Estimated by a model fitted to DFT

formula; space group; case; theory; result
rutile GeO2; -; Mg_Ge-N_i pair; estimated HSE06; charge-neutral pair binding energy 3.49 eV
bixbyite Y2O3; -; single Sc atom replacing Y adjacent to a single F interstitial; ML-HSE06; binding energy (positive if they attract) (Fermi level at the conduction band's bottom) -0.09 eV
Hf0.5Zr0.5O2 in hafnia's polar orthorhombic form, with Hf and Zr in alternate (001) planes; -; single Ca atom replacing Hf immediately neighbouring a vacancy on the O sublattice; ML-estimated HSE06; pair binding energy at total charge -1 0.89 eV
α-quartz SiO2; -; complex of one Li atom in an interstitial position and Li at an interstitial site at nearest-neighbour separation; ML-predicted HSE06; neutral complex dissociation energy 3.75 eV
In0.5Ga0.5As, with In and Ga in alternate (001) planes (the real alloy is mostly random); -; Be on In's site next to Nb on In's site; ML-estimated HSE06; binding energy (positive if they attract) (between neutral defects) 0.48 eV
wurtzite gallium nitride; #186; vanadium interstitial neighboring arsenic substituting for nitrogen; ML-predicted DFT-HSE06; binding energy (positive if they attract) (Fermi level at the conduction band's bottom) 0.45 eV
Cu2O; Pn-3m; Si-on-O substitution paired with the Be_i defect at nearest-neighbour distance; estimated HSE06; binding energy of the pair in charge state +1 0.36 eV
bixbyite In2O3; -; S on O's site next to interstitial O; ML-estimated HSE06; charge-conserving binding energy for S_O(+2) + O_i(0) → S_O–O_i(+2) 1.98 eV
zinc-blende InP; -; single Ga atom replacing P next to one Mg atom in place of a host In atom; ML-HSE06; pair binding energy for a Fermi level at mid-gap 0.53 eV
cubic Sc2O3; -; Ga on Sc's site next to Ta on Sc's site; surrogate HSE06; pair binding energy (Ga_Sc(-1) + Ta_Sc(0) → Ga_Sc–Ta_Sc(-1)) 0.59 eV
monoclinic ZrO2; P21/c; Li_Zr substitutional defect next to a single Ge atom replacing Zr; estimated HSE06; binding energy associated with Ge_Zr(0) + Li_Zr(-3) → Ge_Zr–Li_Zr(-3) 0.47 eV
hexagonal La2O3; -; Sn on La's site next to interstitial O; ML-HSE06; energy lowering upon pairing, Sn_La(+1) + O_i(-2) → Sn_La–O_i(-1) 0.88 eV
rhombohedral LaAlO3; R-3c; Mg on Al's site next to interstitial Co; ML-predicted HSE06; fixed-charge binding energy for Mg_Al(-1) + Co_i(+3) → Mg_Al–Co_i(+2) 0.87 eV
zinc-blende ZnSe; -; Ti_Zn-N_i complex; ML-predicted HSE06; neutral complex dissociation energy 1.58 eV
ferroelectric orthorhombic HfO2; -; F_O-Sn_Hf complex; surrogate HSE06; binding energy (positive if they attract) (F_O(+1) + Sn_Hf(0) → F_O–Sn_Hf(+1)) 0.13 eV
zinc-blende SiC; -; interstitial Cr next to interstitial Cu; ML-estimated HSE06; binding energy (attraction positive) for Cr_i(+2) + Cu_i(+1) → Cr_i–Cu_i(+3) -0.36 eV